Q: What does ML-r²SCAN give for amorphous As57Ta43 oxynitride with 21% N (remark: a learned potential made the glass)?
A: The estimated bandgap with tail states is 2.57 eV.

Task: estimate the ML-r²SCAN result for SrSiTeO6 [P312] (at 300 K).
Answer: isotopically pure lattice thermal conductivity 11.2 W m-1 K-1

Task: estimate the ML-r2SCAN+rVV10 result for amorphous Al72Sr17Si11 oxynitride with 73% N (remark: a learned potential made the glass).
Answer: formation energy per atom -1.81 eV per atom

Task: estimate the ML-r2SCAN+rVV10 result for PaOBr3(10-1) grown on ScAl3N4(010) [wurtzite (11-20)] (remark: this method failed a lab check).
Answer: ideal work of separation (W_sep) 0.46 J/m^2

Q: What does ML-r²SCAN give for Zn2Sn2SbP3 [C2, #5]?
A: The E_f is -0.19 eV per atom.

Q: What does ML-HSE06 give for Cs3Li2UBr9 [P-3m1]?
A: The estimated bandgap energy is 2.94 eV.

Task: estimate the ML model of a learned potential result for amorphous Si59Al22La19 oxide.
Answer: volumetric mass density 3.17 g/cm3

Task: estimate the ML-r2SCAN+rVV10 result for Lu3AgGeSe7 [R3, #146].
Answer: isotopically pure average lattice thermal conductivity at 300 K (r2SCAN, BTE) 0.74 W m-1 K-1

Task: estimate the ML-r²SCAN result for the (101) facet of Zr2Ni6Rh [C2/m, #12].
Answer: energy of oxygen adsorption with the regularized-restored SCAN (r²SCAN) functional -1.62 eV

Task: estimate the ML-r2SCAN with hybrid band edges result for a GaN channel with an amorphous DyO0.91N0.39 dielectric (remark: a learned potential made the glass; this method failed a lab check; 4f levels left out).
Answer: conduction band discontinuity ΔE_c (positive if higher in Dy1O0.91N0.39) 0.76 eV

Q: What does ML-r2SCAN+rVV10 give for a bilayer of SbI3 (remark: this method failed a lab check)?
A: The work of adhesion (W_ad) is 0.192 J/m^2.

Q: What does an ML model of a dielectric-dependent hybrid + spin-orbit coupling give for the Sr0.5Pb0.5Hf0.5Ti0.5O3–KTaO3 heterointerface (substrate: BaTiO3(001)) (remark: this method failed a lab check)?
A: The conduction band discontinuity ΔE_c (positive if higher in KTaO3) is -0.72 eV.

Q: What does ML-r2SCAN+rVV10 give for Ca(111) deposited on fluorite-structured ThO2(110) (remark: this method failed a lab check)?
A: The separation work is 1.19 J/m^2.

Task: estimate the ML-r2SCAN+rVV10 result for Li3YZrV3Co5Si5 [Cm, #8].
Answer: bulk elastic modulus 154 GPa

Task: estimate the ML-HSE06 result for an O_{i} center in ZnGe2O5 [P-1, #2] (remark: further charges may be stable).
Answer: (+/0) defect level above the top of the valence band 1.12 eV

Q: What does ML-r2SCAN+rVV10 give for Mg3Sc6Ti6Ni2S15 [P4mm, #99]?
A: The estimated bandgap energy is 0.00 eV.